Surrogate-model predictions

Compound	Theory	Remark	Result
Ge (100) (Fd3̄m) with a W (110) (Im3̄m) overlayer	estimated r2SCAN+rVV10	this method failed a lab check: work of separation	ideal work of separation (W_sep) 2.8 J/m^2
Gd₂BiO₂ (001) (I4/mmm) with a FeAl₃Si₂ (001) (Pbcn) overlayer	estimated r2SCAN+rVV10	-	ideal work of separation (W_sep) 2.3 J/m^2
ErMg (111) (Pm3̄m) with a VRh₃ (100) (Pm3̄m) overlayer	estimated r2SCAN+rVV10	-	ideal work of separation (W_sep) 4 J/m^2
SrCu₂O₂ (100) (I4₁/amd) with an YTaO₄ (001) (P2/c) overlayer	estimated r2SCAN+rVV10	-	ideal work of separation (W_sep) 1.2 J/m^2
PdF₄ (100) (Fdd2) with a NbPd₃ (001) (I4/mmm) overlayer	estimated r2SCAN+rVV10	this method failed a lab check: work of separation	ideal work of separation (W_sep) 4.7 J/m^2
Fd-3m YPt2(111) on I4/mmm WSi2(001)	estimated r2SCAN+rVV10	-	ideal work of separation (W_sep) 3.8 J/m^2
Im-3m Mo(110) on R-3m Al4C3(0001)	estimated r2SCAN+rVV10	this method failed a lab check: work of separation	ideal work of separation (W_sep) 2.2 J/m^2
F-43m ZnTe(110) on Pnma Sr3GeO(100)	estimated r2SCAN+rVV10	-	ideal work of separation (W_sep) 1 J/m^2
Ga₂O₃ (0001) (R3̄c) with a LiPd (0001) (P6̄m2) overlayer	estimated r2SCAN+rVV10	this method failed a lab check: work of separation	ideal work of separation (W_sep) 2.7 J/m^2
Pm-3n Mo3Ge(100) on P63/mmc Co(10-10)	estimated r2SCAN+rVV10	-	ideal work of separation (W_sep) 4.1 J/m^2
Li (110)–rutile-structured SnO₂ (100) interface	estimated r2SCAN+rVV10	this method failed a lab check: a work of adhesion's change between two substrates	separation work 3 J/m^2
NbIr₃ (111) (Pm3̄m) with a Nb (110) (Im3̄m) overlayer	estimated r2SCAN+rVV10	-	ideal work of separation (W_sep) 5.3 J/m^2
GaN (112̄0) (P6₃mc) with a CaO (100) (Fm3̄m) overlayer	estimated r2SCAN+rVV10	-	ideal work of separation (W_sep) 0.8 J/m^2
MgAg (110) (Pm3̄m) with a Zr₅Al₃C (101̄0) (P6₃/mcm) overlayer	estimated r2SCAN+rVV10	-	ideal work of separation (W_sep) 2.6 J/m^2
Pb₂OClF (010) (Cmme) with a Mo₂B (211) (I4/mcm) overlayer	estimated r2SCAN+rVV10	this method failed a lab check: work of separation	ideal work of separation (W_sep) 1 J/m^2
Pm-3m ScPt3(110) on Fd-3m YPt2(110)	estimated r2SCAN+rVV10	-	ideal work of separation (W_sep) 4.4 J/m^2